Estimated by a model fitted to DFT

{"formula": "Pb (001)/TaN-terminated tungsten carbide-structured TaN (10−11) interface", "xc": "ML-r²SCAN+rVV10", "remark": "this method has passed no lab check, and failed one on pairs that react", "work of separation (WoS) [J/m^2]": 1.59}
{"formula": "c-BN (110)/cubic MgTe2 (110) interface", "xc": "ML-r²SCAN+rVV10", "work of interfacial separation [J/m^2]": 0.35}
{"formula": "fcc Rh (110)/hexagonal NbAu2 (10-10) interface", "xc": "ML-r²SCAN+rVV10", "work of interfacial separation [J/m^2]": 5.99}
{"formula": "tetragonal SnO2 (100)/cubic SiC2N4 (110) interface", "xc": "ML-r²SCAN+rVV10", "work of interfacial separation [J/m^2]": 0.42}
{"formula": "tetragonal Cu2CdSiTe4 (001)/orthorhombic PbZrO3 (001) interface", "xc": "ML-r²SCAN+rVV10", "work of interfacial separation [J/m^2]": 0.77}
{"formula": "Pt3Sn (111)/rutile-structured TiO2 (100) interface", "xc": "ML-r²SCAN+rVV10", "remark": "this method failed a lab check: a work of adhesion's change between two substrates", "work of separation (WoS) [J/m^2]": 0.55}
{"formula": "I4/mcm Pt3Ge(211) on C2/c CaAl4O7(100)", "xc": "ML-r²SCAN+rVV10", "remark": "this method failed a lab check: work of separation", "work of interfacial separation [J/m^2]": 1.14}
{"formula": "Fd-3m YIr2(110) on Pm-3m LaPd3(110)", "xc": "ML-r²SCAN+rVV10", "work of interfacial separation [J/m^2]": 3.74}
{"formula": "fcc Au (100)/L12 HfIr3 (111) interface", "xc": "ML-r²SCAN+rVV10", "work of interfacial separation [J/m^2]": 3.45}
{"formula": "P-421m BaSe3(100) on I41/a CaZnF4(112)", "xc": "ML-r²SCAN+rVV10", "work of interfacial separation [J/m^2]": 0.69}
{"formula": "tetragonal Nb3B2 (100)/orthorhombic CaCl2 (010) interface", "xc": "ML-r²SCAN+rVV10", "remark": "this method failed a lab check: work of separation", "work of interfacial separation [J/m^2]": 1.27}
{"formula": "Sn (100)/Ta-terminated tungsten carbide-structured TaN (10−12) interface", "xc": "ML-r²SCAN+rVV10", "remark": "this method has passed no lab check, and failed one on pairs that react", "work of separation (WoS) [J/m^2]": 2.99}
{"formula": "Pm-3m TiRu(111) on R-3 ZnTiO3(0001)", "xc": "ML-r²SCAN+rVV10", "remark": "this method failed a lab check: work of separation", "work of interfacial separation [J/m^2]": 2.58}
{"formula": "cubic ZrMo2 (110)/hexagonal Ru (10-10) interface", "xc": "ML-r²SCAN+rVV10", "work of interfacial separation [J/m^2]": 5.26}
{"formula": "tetragonal Ta3B2 (100)/orthorhombic SrCaGe (101) interface", "xc": "ML-r²SCAN+rVV10", "remark": "this method failed a lab check: work of separation", "work of interfacial separation [J/m^2]": 2.36}
{"formula": "I-4 Zr3Te(110) on Pm-3m NiAl(110)", "xc": "ML-r²SCAN+rVV10", "work of interfacial separation [J/m^2]": 3.67}
{"formula": "bcc Cr (111)/cubic YH2 (111) interface", "xc": "ML-r²SCAN+rVV10", "work of interfacial separation [J/m^2]": 1.88}
{"formula": "hexagonal Dy (0001)/orthorhombic Nb2C (201) interface", "xc": "ML-r²SCAN+rVV10", "work of interfacial separation [J/m^2]": 3.56}
{"formula": "monoclinic Nb2Se (100)/D03 LaMg3 (111) interface", "xc": "ML-r²SCAN+rVV10", "work of interfacial separation [J/m^2]": 1.7}
{"formula": "rhombohedral MgTiO3 (0001)/cubic BaZrO3 (110) interface", "xc": "ML-r²SCAN+rVV10", "work of interfacial separation [J/m^2]": 1.32}
{"formula": "hexagonal GaN (0001)B/rhombohedral YOF (01-12) interface", "xc": "ML-r²SCAN+rVV10", "work of interfacial separation [J/m^2]": 1.24}
{"formula": "AuCu3-type TmIn3 (110)/body-centered tetragonal In (001) interface", "xc": "ML-r²SCAN+rVV10", "work of interfacial separation [J/m^2]": 1.42}
{"formula": "tetragonal CuAu (110)/tetragonal Nb21S8 (100) interface", "xc": "ML-r²SCAN+rVV10", "work of interfacial separation [J/m^2]": 2.8}
{"formula": "tetragonal Ta2Ni (110)/cubic GeTe (100) interface", "xc": "ML-r²SCAN+rVV10", "remark": "this method failed a lab check: work of separation", "work of interfacial separation [J/m^2]": 3.5}
{"formula": "monoclinic CoGe (100)/monoclinic NbSb2 (20-1) interface", "xc": "ML-r²SCAN+rVV10", "work of interfacial separation [J/m^2]": 1.94}
{"formula": "P-3m1 TiTe2(0001) on Ccce AuSn4(010)", "xc": "ML-r²SCAN+rVV10", "work of interfacial separation [J/m^2]": 0.43}
{"formula": "bcc V (110)/tetragonal WB (112) interface", "xc": "ML-r²SCAN+rVV10", "work of interfacial separation [J/m^2]": 5.99}
{"formula": "I-42d AgAlS2(101) on I-4 ZnAl2Te4(100)", "xc": "ML-r²SCAN+rVV10", "work of interfacial separation [J/m^2]": 0.31}
{"formula": "cubic HfW2 (100)/bcc Ta (100) interface", "xc": "ML-r²SCAN+rVV10", "work of interfacial separation [J/m^2]": 5.55}
{"formula": "orthorhombic Ir3Si4 (100)/hexagonal Ru (0001) interface", "xc": "ML-r²SCAN+rVV10", "work of interfacial separation [J/m^2]": 4.16}
{"formula": "rhombohedral RbSmSe2 (0001)/orthorhombic Y3TaO7 (110) interface", "xc": "ML-r²SCAN+rVV10", "work of interfacial separation [J/m^2]": 0.38}
{"formula": "cubic LaPt2 (110)/cubic Cu3Au (100) interface", "xc": "ML-r²SCAN+rVV10", "work of interfacial separation [J/m^2]": 2.92}